Rough figures, taken from calculations and perturbed at random.

System: the P-segregated Σ5(210) boundary in Rh (interstitial position 1); functional: approximate r²SCAN; segregation energy per defect: about -2.5 eV.
The unrelaxed work of separation that approximate r²SCAN assigns to amorphous HfSiO₄ with a crystalline Hf₃TaC₄ overlayer, with 7 interfacial O atoms per nm² (remark: a learned potential made the glass) is about 1.30 J/m².
Applied to Cd_Al, Cd_Ga or Cd_In at the In₀.₅Al₀.₅As/In₀.₅Ga₀.₅As(001) interface (1.44×10¹⁴ per cm²), approximate r²SCAN gives the segregation energy (from the interior of In0.5Ga0.5As) as 0.05 eV.
Note that the approximate HSE transition level above valence band (0/-1) for gallium-site lithium in hexagonal gallium nitride is about 0.45 eV.
The value we adopt for the approximate r²SCAN binding energy (positive if they attract) (Mg_Si(-1) + vanadium_Si(0) → Mg_Si–vanadium_Si(-1)) of a complex of silicon-site magnesium and silicon-site vanadium in 4H-silicon carbide is about 1.43 eV.
Method: approximate HSE; property: binding energy (positive if they attract) (between neutral defects); structure: Ca on Ga's site next to interstitial H in β-Ga2O3 (C2/m); value: about 4.6 eV.
Approximate HSE06 (Ansatz, unrelaxed) predicts the segregation energy from the bulk for B for Si in plane 1 (site 2, with 3 Co and 4 Si as neighbours) at a contact of amorphous Co0.50Si0.50 on Si, sample 1 to be about -0.6 eV.
Modelling In replacing Al or Ga at the interface of AlAs grown on GaAs(001) (1.56×10¹⁴ per cm²) with approximate HSE, one finds that the energy relative to the main interface site (in place of Ga, in the second atomic layer of GaAs) is 0.02 eV.
Method: approximate r²SCAN; property: binding energy (positive if they attract) (Mg_Si(-2) + v_C(0) → Mg_Si–v_C(-2)); structure: a complex of silicon-site magnesium and a carbon vacancy in 4H-silicon carbide; value: about 1.61 eV.
Note that the approximate r²SCAN solute-vacancy binding energy (positive if they attract) for diffusion of ruthenium-site silicon via ruthenium vacancies in hcp ruthenium is 0.3 eV.
Question: For orthorhombic LaFeO₃ (100) deposited on cubic CdTe (110), what is the valence offset (film less substrate) in approximate r2SCAN+rVV10 with HSE06 band edges? Answer: -1.61 eV.
The table lists the approximate r²SCAN upper bound on the migration barrier (in all three dimensions) for diffusion of interstitial oxygen in wurtzite aluminum nitride (-2 charge state) as about 1.65 eV.
